Rough figures, taken from calculations and perturbed at random.

For a system consisting of the interface of InxAl1−xSb (x = 0.1875) with InxGa1−xSb (x = 0.3125), (001) orientation, at the in-plane lattice constant of In0.3125Ga0.6875Sb, the approximate HSE06 + SOC valence-band edge of In0.1875Al0.8125Sb above that of In0.3125Ga0.6875Sb is about -0.47 eV.
The approximate HSE result for the pair binding energy for (C_O-Nb_Hf)⁷⁺ from C_O⁶⁺ + Nb_Hf⁺ (positive = bound) of C on O's site next to Nb on Hf's site in monoclinic HfO2 (P21/c) (remark: C_O–Nb_Hf(+7) may not be converged; the host may rearrange around C_O(+6); C_O(+6) may not be converged) is -0.90 eV.
At the approximate r²SCAN level, the grain boundary segregation energy per defect for a Σ13(134) molybdenum grain boundary containing a monovacancy at the spacious site is about -2.67 eV.
Our approximate HSE estimate of the pair binding energy for (Ge_Si-v_Si)²⁻ from Ge_Si⁰ + v_Si²⁻ (positive = bound) for Ge on Si's site next to a vacancy of Si in alpha-quartz SiO2 (P3221) (remark: Ge_Si–v_Si(-2) can rearrange into a lower defect; Ge_Si–v_Si(-2) may not be converged; Ge_Si–v_Si can rearrange into a lower defect; the host may rearrange around v_Si(-2)) is about 1.08 eV.
System: the Si0.5Ge0.5/Si(111) heterojunction with F incorporated interstitially at the interface (1.95 × 10¹⁴ atoms per square centimeter) (remark: the alloy is an ordered stand-in); functional: approximate HSE; segregation energy from bulk Si: about -0.04 eV.
With exchange and correlation described by approximate r2SCAN+rVV10 with HSE06 band edges, the conduction-band edge of CdPSe3 above that of BiTeBr for a bilayer with CdPSe3 on top of BiTeBr is about 1.26 eV.
